Predictions of a model fitted to DFT for materials that may not exist (not calculations):

- Al₀.₄₉Si₀.₄Ta₀.₁₁O₁.₈₁ glass: ML-DFT-HSE06 (remark: a learned potential made the glass) estimated energy gap including band tails 5.23 eV
- Ge₂₇Se₅₁Te₂₂ glass: ML-r2SCAN+D3 (remark: a learned potential made the glass) estimated band gap E_g excluding band-tail states 1.41 eV
- amorphous Y39Sr36Si25 oxide: ML-DFT-HSE06 (remark: a learned potential made the glass) estimated energy gap including band tails 4.96 eV
- Sb₁₁Se₆₄Te₂₅ glass: ML-DFT-HSE06 (remark: a learned potential made the glass) estimated band gap E_g excluding band-tail states 1.42 eV
- Si₀.₆₆Al₀.₃₄OxNy glass (N/(N+O) = 0.34): ML-DFT-HSE06 (remark: a learned potential made the glass) estimated energy gap including band tails 4.61 eV
- Si₀.₇₁Al₀.₂₃Ti₀.₀₆OxNy glass (N/(N+O) = 0.38): ML-DFT-r2SCAN (remark: a learned potential made the glass) estimated energy gap including band tails 2.20 eV
- Ga₇Ge₂₆Se₆₇ glass: ML-DFT-HSE06 (remark: a learned potential made the glass) estimated band gap E_g excluding band-tail states 2.20 eV
- Ga₁₉Ge₁₄Sc₂₁Te₄₆ glass: ML-DFT-HSE06 (remark: a learned potential made the glass) estimated band gap E_g excluding band-tail states 1.85 eV
- amorphous Si55Mg45 oxide: ML-DFT-HSE06 (remark: a learned potential made the glass) estimated energy gap including band tails 5.43 eV
- amorphous Sb50Sr32Ta18 oxide: ML-DFT-HSE06 (remark: a learned potential made the glass) estimated energy gap including band tails 4.18 eV
- amorphous Ge22Si18S60: ML-r2SCAN+D3 (remark: a learned potential made the glass) estimated band gap E_g excluding band-tail states 2.38 eV
- Ge₃₅S₉Se₅₆ glass: ML-DFT-HSE06 (remark: a learned potential made the glass) estimated band gap E_g excluding band-tail states 2.21 eV
- Ga₅₀Ge₁₅Se₃₅ glass: ML-r2SCAN+D3 (remark: a learned potential made the glass) estimated band gap E_g excluding band-tail states 1.66 eV
- amorphous La42Sc37Si21 oxide: ML-DFT-r2SCAN (remark: a learned potential made the glass) estimated energy gap including band tails 4.23 eV
- amorphous Si90Sc10 oxynitride with 11% N: ML-DFT-r2SCAN (remark: a learned potential made the glass) estimated energy gap including band tails 3.76 eV
- Al₀.₄₅Sr₀.₄₃Si₀.₁₂O₁.₃₄₅ glass: ML-DFT-r2SCAN (remark: a learned potential made the glass) estimated energy gap including band tails 3.86 eV
- Ga₂₁Ge₃S₈Se₆₈ glass: ML-r2SCAN+D3 (remark: a learned potential made the glass) estimated band gap E_g excluding band-tail states 1.35 eV
- amorphous As16Ge27Se52S5: ML-DFT-HSE06 (remark: a learned potential made the glass) estimated band gap E_g excluding band-tail states 2.11 eV
- As₃₃Se₆₇ glass: ML-r2SCAN+D3 (remark: a learned potential made the glass) estimated band gap E_g excluding band-tail states 1.66 eV
- Te₀.₈₅Ti₀.₁₅OxNy glass (N/(N+O) = 0.22): ML-DFT-HSE06 (remark: a learned potential made the glass) estimated energy gap including band tails 2.75 eV
- amorphous Ta78La16Al6 oxide: ML-DFT-r2SCAN (remark: a learned potential made the glass) estimated energy gap including band tails 3.72 eV
- Si₀.₉₃Mg₀.₀₇O₁.₉₃ glass: ML-DFT-HSE06 (remark: a learned potential made the glass) estimated energy gap including band tails 6.00 eV
- amorphous As27Ge5Se68: ML-r2SCAN+D3 (remark: a learned potential made the glass) estimated band gap E_g excluding band-tail states 1.71 eV
- As₁₂Ge₁₅Sb₁₉Se₅₄ glass: ML-r2SCAN+D3 (remark: a learned potential made the glass) estimated band gap E_g excluding band-tail states 1.55 eV
- Al₀.₃₃Sc₀.₂₉Si₀.₂₇Ti₀.₁₁O₁.₆₉ glass: ML-DFT-r2SCAN (remark: a learned potential made the glass) estimated energy gap including band tails 3.37 eV
- Ge₁₉Se₅₇Te₂₄ glass: ML-DFT-HSE06 (remark: a learned potential made the glass) estimated band gap E_g excluding band-tail states 1.93 eV
- Si₀.₆Sc₀.₄O₁.₈ glass: ML-DFT-r2SCAN (remark: a learned potential made the glass) estimated energy gap including band tails 4.31 eV
- Ga₂Ge₂₆S₇₂ glass: ML-r2SCAN+D3 (remark: a learned potential made the glass) estimated band gap E_g excluding band-tail states 2.36 eV
- Ge₁₁Si₁₉Te₇₀ glass: ML-DFT-HSE06 (remark: a learned potential made the glass) estimated band gap E_g excluding band-tail states 1.50 eV
- Si₀.₄₆Ta₀.₂₉Al₀.₂₅O₂.₀₂ glass: ML-DFT-HSE06 (remark: a learned potential made the glass) estimated energy gap including band tails 4.93 eV
- Ga₃₆Se₆₄ glass: ML-DFT-HSE06 (remark: a learned potential made the glass) estimated band gap E_g excluding band-tail states 2.38 eV
- Y₀.₅₄Si₀.₄₆OxNy glass (N/(N+O) = 0.29): ML-DFT-HSE06 (remark: a learned potential made the glass) estimated energy gap including band tails 4.33 eV